Estimates for ideal, clean interfaces

Within ML-r²SCAN+rVV10, a Lu(0001) [P6_3/mmc]/Li(100) [Im-3m] stack is found to have an ideal work of separation of 1.46 J m⁻².

Within ML-r²SCAN+rVV10, P63/mmc Hf(0001) on F-43m CdSe(111)A (remark: this method failed a lab check: work of separation) is found to have an ideal work of separation of 2.5 J m⁻².

a ZrPtGe(100) [Pnma]/BaO2(001) [I4/mmm] stack was studied in ML-r²SCAN+rVV10 (remark: this method failed a lab check: work of separation), where its ideal work of separation equals 6.9 J m⁻².

Within ML-r²SCAN+rVV10, R-3m CaCN2(01-12) on P-4m2 InGaSb2(112) [zincblende (110)] is found to have an ideal work of separation of 0.34 J m⁻².

a SrGa4(101) [I4/mmm]/ScNi2(110) [Fd-3m] stack was studied in ML-r²SCAN+rVV10, where its ideal work of separation equals 3.1 J m⁻².

a CaO2H2(0001) [P-3m1]/CaSO4(100) [Cmcm] stack was studied in ML-r²SCAN+rVV10, where its ideal work of separation equals 0.36 J m⁻².

Within ML-r²SCAN+rVV10, Fm-3m LiBr(100) on Cmcm NaAlF4(010) is found to have an ideal work of separation of 0.26 J m⁻².

a Nb2O5(001) [C2/c]/Te3SeO8(001) [P-1] stack was studied in ML-r²SCAN+rVV10, where its ideal work of separation equals 0.74 J m⁻².

Within ML-r²SCAN+rVV10, a Ru2Si(100) [Pnma]/YGa2(10-11) [P6/mmm] stack is found to have an ideal work of separation of 3.51 J m⁻².

a Rh(111) [Fm-3m]/Ca(110) [Fm-3m] stack was studied in ML-r²SCAN+rVV10, where its ideal work of separation equals 3.05 J m⁻².

Within ML-r²SCAN+rVV10, Sr(001) on top of δ-MoN-structured MoN(10−10) (remark: this method has passed no lab check, and failed one on pairs that react) is found to have an ideal work of separation of 1.86 J m⁻².

a PtCoO2(01-12) [R-3m]/Au2O3(110) [Fdd2] stack was studied in ML-r²SCAN+rVV10 (remark: this method failed a lab check: work of separation), where its ideal work of separation equals 1.81 J m⁻².

a NiSi(001) [Pnma]/ZnSnF6(01-12) [R-3] stack was studied in ML-r²SCAN+rVV10 (remark: this method failed a lab check: work of separation), where its ideal work of separation equals 0.79 J m⁻².

a WSi2(101) [I4/mmm]/KNdTe2(10-11) [R-3m] stack was studied in ML-r²SCAN+rVV10 (remark: this method failed a lab check: work of separation), where its ideal work of separation equals 0.76 J m⁻².

a Cu(100) [Fm-3m]/Hf2Ge(112) [I4/mcm] stack was studied in ML-r²SCAN+rVV10, where its ideal work of separation equals 3.28 J m⁻².

a V2GaC(0001) [P6_3/mmc]/WSe2(0001) [P6_3/mmc] stack was studied in ML-r²SCAN+rVV10 (remark: this method failed a lab check: work of separation), where its ideal work of separation equals 1.56 J m⁻².